Learned estimates of DFT results for possibly hypothetical materials:

1. NaLi₅I₆ (P2₁): ML-hybrid DFT (HSE06) estimated band gap Eg 5.33 eV
2. TiV2P2PdO14 (P-1): ML-GW (G₀W₀@r²SCAN) estimated band gap Eg 2.73 eV
3. ordered Cd₀.₅Zn₀.₅Se (P4̄m2): ML-G0W0 with spin-orbit coupling estimated band gap Eg 2.00 eV
4. In₂Cd₂Br₇ (Cm): ML-hybrid DFT (HSE06) estimated band gap Eg 1.39 eV